Estimates, from a fitted model

# ML-estimated phonon thermal conductivity [W/mK]; ML-estimated Young modulus [GPa]
Ni3(BaSe)2 is 1.71 64
ErSb12Ru4 is 1.59 129
Pt0.99Rh0.01As2 is 19.0 234
KMn2Se2 is 2.26 35.4
AsSnTe3 is 0.59 40.8
SiSbS3 is 2.00 32.7
Dy0.85Sm0.15Ni0.74Bi1.76 is 1.46 81
RuTeGa2 is 2.75 111
Ca0.98Fe3.68Ru0.32Ge12.08 is 2.41 146
tetragonal ZnGa3 [No. 136] is 2.20 93
Sc2Fe2Ag2Sn3 is 2.86 118
Ba0.92Fe3.2Pt0.8Sb12.04 is 1.38 121
Co6Ge2.76P0.24 is 3.25 209
As0.9958Te0.0042 is 5.2 76
Tl0.34Ag0.66ScTe2 is 0.72 55
Fe4ZnSbB2 is 6.6 202